Machine-learning estimates, not calculations

compound & theory & remark & work of separation [J m-2] \\
\hline
P4/mmm FePt(001) deposited on R$\bar{3}$m PdCoO$_2$(0001) & ML-r2SCAN+rVV10 & - & 4.75 \\
P6$_3$mc Ru$_7$B$_3$(10$\bar{1}$0) deposited on Im$\bar{3}$m Mo(110) & ML-r2SCAN+rVV10 & - & 5.4 \\
P2$_1$2$_1$2 Pd$_7$Se$_4$(100) deposited on P4/nmm HfSiS(001) & ML-r2SCAN+rVV10 & - & 1.07 \\
W$_2$C(111)–Ru(0001) interface & ML-r2SCAN+rVV10 & this method has passed no lab check, and failed one on pairs that react & 4.53 \\